Estimates, from a fitted model

What's the ML-estimated lattice constant a of Zr6TeBi2 (#189)? It's 8.23 angstroms.

What's the ML-estimated lattice constant a of Rb3SbSe4 (#217)? It's 9.71 angstroms.

What's the ML-estimated lattice constant a of KTa3Se2S12 (#173)? It's 8.27 angstroms.

What's the ML-estimated lattice constant a of Pd5BAs (#123)? It's 3.577 angstroms.

What's the ML-estimated lattice constant a of CsNbTe0.2W0.8O6 (#227)? It's 11.26 angstroms.

What's the ML-estimated lattice constant a of the cerium tantalum arsenide CeTa2As2 (#139)? It's 4.232 angstroms.

What's the ML-estimated lattice constant a of the Fe-Mn-Pt compound Fe0.83Mn0.17Pt (#123)? It's 2.756 angstroms.

What's the ML-estimated lattice constant a of the Hf-In-Au compound HfInAu (#216)? It's 7.16 angstroms.

What's the ML-estimated lattice constant a of Ni0.4Zn0.6 (Fm-3m)? It's 3.856 angstroms.